Estimates for ideal, clean interfaces

Task: estimate the ML-predicted r²SCAN+rVV10 result for a LaPb3(111)/Fe(111) stack.
Answer: work of separation 2.27 J m-2

Task: estimate the ML-predicted r²SCAN+rVV10 result for Pbca ZnAs(001) on Pca21 ZrO2(100).
Answer: work of separation 0.78 J m-2

Task: estimate the ML-predicted r²SCAN+rVV10 result for a Sr3Ti2O7(001)/CsBr(100) stack.
Answer: work of separation 0.23 J m-2

Q: What does ML-predicted r²SCAN+rVV10 give for a Cu2SnTe3(010)/Ga2Se3(010) stack (remark: this method failed a lab check: work of separation)?
A: The work of separation is 0.36 J m-2.

Task: estimate the ML-predicted r²SCAN+rVV10 result for a Pd(111)/V3Si(100) stack.
Answer: work of separation 4.93 J m-2

Q: What does ML-predicted r²SCAN+rVV10 give for a Na(110)/SiC(110) [F-43m] stack (remark: this method failed a lab check: work of separation)?
A: The work of separation is 1.11 J m-2.

Task: estimate the ML-predicted r²SCAN+rVV10 result for P-6m2 WC(10-11) on P-3m1 MgAl2C2(10-11) (remark: this method failed a lab check: work of separation).
Answer: work of separation 2.31 J m-2

Task: estimate the ML-predicted r²SCAN+rVV10 result for a LuMg(100)/TiGe2(010) stack.
Answer: work of separation 2.87 J m-2

Q: What does ML-predicted r²SCAN+rVV10 give for a ZnGa2O4(111)/InGa3N4(010) [wurtzite (11-20)] stack?
A: The work of separation is 2.12 J m-2.

Q: What does ML-predicted r²SCAN+rVV10 give for a PtCoO2(0001)/Hf2Ge(101) stack?
A: The work of separation is 5.75 J m-2.

Q: What does ML-predicted r²SCAN+rVV10 give for a ZrGe2(010)/Nb3Ge(110) stack?
A: The work of separation is 3.99 J m-2.

Task: estimate the ML-predicted r²SCAN+rVV10 result for a Nb5Te4(110)/HoHg(100) stack.
Answer: work of separation 1.89 J m-2